Estimates, from a fitted model

Columns: ML-estimated band gap [electronvolts]; ML-estimated thermal conductivity [W/m·K]
Tl₃Nb₂AsSe₁₁: 1.18, 0.58
Cu₁.₉₉Pt₀.₀₈Zn₀.₉₅Sn₀.₉₉Se₄: 1.02, 3.11
CaSe₀.₉₅S₀.₀₅O₄: 5.05, 3.59
Cs₂Zn₈FeAsP₆: 1.04, 1.51
CsTl0.84Cl2.85Br0.15: 2.42, 0.402
copper(II) iodide: 1.48, 1.48
K₄Hf₂Ge₃O₁₂ (R3̄c): 5.29, 2.95
Re₃Te₄Cl: 0.94, 1.30